Machine-learning estimates, not calculations

* copper(110) grown on LaMg3(110): ML-predicted r²SCAN+rVV10 work of separation (WoS) 2.45 J/m²
* Fe(110) on NaF(001) (rock salt structure): ML-predicted r²SCAN+rVV10 (remark: this method failed a lab check: a work of adhesion's change between two substrates) interfacial cleavage energy 0.46 J/m²
* cobalt monosilicide (100) grown on cubic cadmium selenide (110): ML-predicted r²SCAN+rVV10 (remark: this method failed a lab check: work of separation) work of separation (WoS) 0.99 J/m²
* rhenium(10-10) grown on platinum monogermanide (011): ML-predicted r²SCAN+rVV10 work of separation (WoS) 3.15 J/m²
* P63/mmc Ti2InN(0001) on F-43m NiMnSb(110): ML-predicted r²SCAN+rVV10 work of separation (WoS) 3.66 J/m²
* ruthenium aluminide (110) grown on strontium chloride (111): ML-predicted r²SCAN+rVV10 (remark: this method failed a lab check: work of separation) work of separation (WoS) 0.6 J/m²
* P4/mmm SrNb4O6(001) on Pm-3n Nb3Te(100): ML-predicted r²SCAN+rVV10 work of separation (WoS) 1.72 J/m²
* chromium monoboride (010) grown on barium zirconate (110): ML-predicted r²SCAN+rVV10 (remark: this method failed a lab check: work of separation) work of separation (WoS) 1.77 J/m²
* Im-3m Fe(110) on Pm-3m Ni3Si(110): ML-predicted r²SCAN+rVV10 work of separation (WoS) 4.56 J/m²
* Ca(111) on Ta-ended TaN(10−11) (tungsten carbide structure): ML-predicted r²SCAN+rVV10 (remark: this method has passed no lab check, and failed one on pairs that react) interfacial cleavage energy 2.28 J/m²
* P4/mmm MnGa(001) on I-42m Cu2CdSnS4(001): ML-predicted r²SCAN+rVV10 (remark: this method failed a lab check: work of separation) work of separation (WoS) 2.26 J/m²
* P42/mnm SnO2(101) on I4/mmm Sr4P2O(101): ML-predicted r²SCAN+rVV10 work of separation (WoS) 1.74 J/m²
* tin(110) grown on palladium diarsenide (110): ML-predicted r²SCAN+rVV10 work of separation (WoS) 1.49 J/m²
* Pd3S(111) grown on calcium selenide (100): ML-predicted r²SCAN+rVV10 (remark: this method failed a lab check: work of separation) work of separation (WoS) 1.26 J/m²
* V3Sn(100) grown on BaAgSb(10-10): ML-predicted r²SCAN+rVV10 (remark: this method failed a lab check: work of separation) work of separation (WoS) 1.45 J/m²
* lithium(110) grown on Ti2AlN(0001): ML-predicted r²SCAN+rVV10 work of separation (WoS) 2.09 J/m²